A fitted model's guesses for real and hypothetical materials (not calculations):

Calculations on the (001) face of B<sub>2</sub>C<sub>2</sub>Nb<sub>3</sub>V (Amm2) with ML-r2SCAN yield an adsorption energy of N by r2SCAN of -1.1 eV.
Calculations on the (0001) face of In<sub>3</sub>Pd (P-3m1) with an ML model of the study of adsorption in HSE06+D4 (starting from r2SCAN+rVV10's structures) yield an adsorption energy of CO by HSE06+D4 of -0.4 eV.
Calculations on the (112) face of CaPt<sub>10</sub>Y (Pmmm) with ML-RPBE yield an adsorption energy of H by RPBE of -0.6 eV.
Calculations on the (101) surface of BaSrCa2Zn (P4/mmm) with an ML model of the study of adsorption in HSE06 (starting from r2SCAN's structures) yield an adsorption energy of CO by HSE06 of -1.5 eV.
With an ML model of the study of adsorption in HSE06+D4 (starting from r2SCAN's structures), we obtain for the (0001) face of AlSn<sub>3</sub>Tb<sub>2</sub> (R-3m) an adsorption energy of S by HSE06+D4 of -1.8 eV.
Calculations on the (110) face of CSc<sub>3</sub>Si (Cmcm) with an ML model of the study of adsorption in HSE06 (starting from r2SCAN's structures) yield an adsorption energy of CO by HSE06 of -2.5 eV.
Calculations on the (111) face of Co<sub>2</sub>Cr<sub>2</sub>O<sub>16</sub>P<sub>3</sub>Sb (P-4) with an ML model of the study of adsorption in HSE06+D4 (starting from r2SCAN's structures) yield an adsorption energy of H2O by HSE06+D4 of -1.5 eV.
With an ML model of the study of adsorption in HSE06 (starting from r2SCAN's structures), we obtain for the (411) face of Ga<sub>12</sub>Ru (Im-3m) an adsorption energy of CO by HSE06 of -1.4 eV.
Calculations on the (0001) face of AlNSi<sub>2</sub> (P6<sub>3</sub>/mmc) with ML-RPBE yield an adsorption energy of Cl by RPBE of -1.6 eV.
With ML-r2SCAN, we obtain for the (118) face of FeGaRhV (I-4m2) an adsorption energy of OH by r2SCAN of -1.4 eV.
With ML-RPBE, we obtain for the (10-10) surface of Ni2NbSn (P63/mmc) an adsorption energy of CH3 by RPBE of 0.4 eV.
Calculations on the (001) face of O<sub>12</sub>Pd<sub>23</sub> (P-1) with ML-r2SCAN yield an adsorption energy of NH3 by r2SCAN of -1.2 eV.
Calculations on the (10-14) face of Co<sub>3</sub>Ni (R32) with ML-RPBE yield an adsorption energy of N by RPBE of -0.1 eV.
Calculations on the (103) surface of BaPtSn2Si (I4mm) with an ML model of the study of adsorption in HSE06+D4 (starting from r2SCAN's structures) yield an adsorption energy of C by HSE06+D4 of 3.6 eV.
With ML-r2SCAN, we obtain for the (101) face of AsBaInPdRh (P4/nmm) an adsorption energy of CO by r2SCAN of -1.9 eV.
Calculations on the (20-21) face of PdV<sub>3</sub> (P6<sub>3</sub>/mmc) with ML-RPBE yield an adsorption energy of N by RPBE of -2.4 eV.
Calculations on the (110) face of Ag<sub>2</sub>PrSi<sub>2</sub> (I4/mmm) with ML-RPBE yield an adsorption energy of O by RPBE of -1.1 eV.
With an ML model of the study of adsorption in HSE06+D4 (starting from r2SCAN's structures), we obtain for the (110) face of Al<sub>3</sub>Ni<sub>2</sub>Ti (P4/mmm) an adsorption energy of Cl by HSE06+D4 of -2.1 eV.
With ML-RPBE, we obtain for the (001) face of AlNaSn (P4/nmm) an adsorption energy of OH by RPBE of -0.3 eV.
Calculations on the (011) surface of ThNbGe2 (Pnma) with ML-r2SCAN yield an adsorption energy of O by r2SCAN of -2.3 eV.
Calculations on the (131) surface of Zr4Sc2N5 (C2/m) with ML-RPBE yield an adsorption energy of CH3 by RPBE of 0.3 eV.
With an ML model of the study of adsorption in HSE06 (starting from r2SCAN's structures), we obtain for the (001) surface of Fe2Ge2Si (P4/mmm) an adsorption energy of CO by HSE06 of -0.9 eV.
With ML-RPBE, we obtain for the (001) face of FeGa<sub>2</sub>Pd (P4/mmm) an adsorption energy of OH by RPBE of -0.1 eV.
With an ML model of the study of adsorption in HSE06+D4 (starting from r2SCAN's structures), we obtain for the (01-12) face of Ag<sub>4</sub>NiO (R3m) an adsorption energy of H2O by HSE06+D4 of -0.6 eV.
Calculations on the (111) surface of MnFeSc2 (P4/mmm) with ML-RPBE yield an adsorption energy of N by RPBE of -2.0 eV.
Calculations on the (011) surface of Y6Ni2In (Immm) with ML-r2SCAN yield an adsorption energy of O by r2SCAN of -3.7 eV.
Calculations on the (11-20) face of Au<sub>2</sub>CoFeO<sub>4</sub> (R-3m) with an ML model of the study of adsorption in HSE06 (starting from r2SCAN's structures) yield an adsorption energy of H by HSE06 of -0.9 eV.
With an ML model of the study of adsorption in HSE06+D4 (starting from r2SCAN+rVV10's structures), we obtain for the (10-1) face of ordered Ga<sub>1.125</sub>Al<sub>0.875</sub>O<sub>3</sub> (P1) an adsorption energy of C by HSE06+D4 of 4.4 eV.
Calculations on the (100) surface of LiAc2PdO6 (P21/c) with ML-BEEF-vdW, on RPBE's structures yield an adsorption energy of H by BEEF-vdW of -1.9 eV.
Calculations on the (100) surface of NbNi4Ge (C2/m) with ML-RPBE yield an adsorption energy of N by RPBE of -0.7 eV.
With ML-r2SCAN, we obtain for the (11-21) face of As<sub>3</sub>Bi<sub>3</sub>Hf<sub>10</sub> (P-62m) an adsorption energy of O by r2SCAN of -3.3 eV.
With ML-r2SCAN, we obtain for the (110) face of TiW (Pm-3m) an adsorption energy of F by r2SCAN of -2.3 eV.